ML-r2SCAN+rVV10 predicts that KSbH4 (P2/c) has a ΔH_f of -0.1 eV per atom.